Task: estimate the ML-r²SCAN+rVV10 result for Sn(100) on C-terminated Ti3AlC(111) (remark: this method failed a lab check).
Answer: work of separation 2.2 J/m²

Q: What does ML-r²SCAN+rVV10 give for Pb(001) on Li2CO3(001) (remark: this method failed a lab check)?
A: The work of separation is 0.3 J/m².

Task: estimate the ML-r²SCAN+rVV10 result for Bi(0001) on O-terminated PdCoO2(0001) (remark: this method failed a lab check).
Answer: work of separation 1.5 J/m²

Task: estimate the ML-r²SCAN+rVV10 result for Co(0001) on NbN(001) (remark: this method failed a lab check).
Answer: work of separation 2.8 J/m²

Q: What does ML-r²SCAN+rVV10 give for NiAl(110) on WB(112) (remark: this method failed a lab check)?
A: The work of separation is 3.5 J/m².

Q: What does ML-r²SCAN+rVV10 give for TiN(001) on Ca-terminated CaSnO3(010) (remark: this method failed a lab check)?
A: The work of separation is 1.0 J/m².

Q: What does ML-r²SCAN+rVV10 give for Al(111) on MgTiO3(10−14) (ilmenite structure) (remark: this method failed a lab check)?
A: The work of separation is 1.0 J/m².

Task: estimate the ML-r²SCAN+rVV10 result for Cu(001) on O-ended PdCoO2(0001) (delafossite structure) (remark: this method failed a lab check).
Answer: work of separation 3.0 J/m²

Task: estimate the ML-r²SCAN+rVV10 result for Cr(110) on Mo2N(100) (anti-anatase structure) (remark: this method failed a lab check).
Answer: work of separation 3.9 J/m²

Q: What does ML-r²SCAN+rVV10 give for Cr(110) on B-terminated MoB2(0001) (remark: this method failed a lab check)?
A: The work of separation is 4.8 J/m².

Task: estimate the ML-r²SCAN+rVV10 result for Pd(111) on Ni2Si(210) (remark: this method failed a lab check).
Answer: work of separation 4.0 J/m²

Q: What does ML-r²SCAN+rVV10 give for In(101) on B-terminated ZrB2(0001) (remark: this method failed a lab check)?
A: The work of separation is 2.6 J/m².

Q: What does ML-r²SCAN+rVV10 give for W(110) on YOF(0001) (remark: this method failed a lab check)?
A: The work of separation is 0.6 J/m².

Q: What does ML-r²SCAN+rVV10 give for Ca(111) on Sc2Si2O7(110) (thortveitite structure) (remark: this method failed a lab check)?
A: The work of separation is 1.1 J/m².

Task: estimate the ML-r²SCAN+rVV10 result for Fe(110) on YF3(010) (β-YF3 structure) (remark: this method failed a lab check).
Answer: work of separation 0.6 J/m²

Q: What does ML-r²SCAN+rVV10 give for CuZn(110) on SrF2(111) (remark: this method failed a lab check)?
A: The work of separation is 0.4 J/m².

Q: What does ML-r²SCAN+rVV10 give for Ga(010) on LaGaO3(120) (remark: this method failed a lab check)?
A: The work of separation is 1.1 J/m².

Q: What does ML-r²SCAN+rVV10 give for Pd(001) on Ti-terminated TiB2(0001) (remark: this method failed a lab check)?
A: The work of separation is 5.8 J/m².

Q: What does ML-r²SCAN+rVV10 give for Pd(001) on N-terminated tungsten carbide-structured TaN(0001) (remark: this method failed a lab check)?
A: The work of separation is 3.0 J/m².

Q: What does ML-r²SCAN+rVV10 give for CuZn(110) on LaScO3(100) (remark: this method failed a lab check)?
A: The work of separation is 1.1 J/m².

Task: estimate the ML-r²SCAN+rVV10 result for CoAl(110) on BP(110) (remark: this method failed a lab check).
Answer: work of separation 2.7 J/m²

Q: What does ML-r²SCAN+rVV10 give for Tl(0001) on SrF2(111) (fluorite structure) (remark: this method failed a lab check)?
A: The work of separation is 0.3 J/m².

Q: What does ML-r²SCAN+rVV10 give for In(101) on Ta2Si(112) (remark: this method failed a lab check)?
A: The work of separation is 2.4 J/m².

Q: What does ML-r²SCAN+rVV10 give for Ga(010) on Nb-terminated Nb2AlC(0001) (remark: this method failed a lab check)?
A: The work of separation is 3.7 J/m².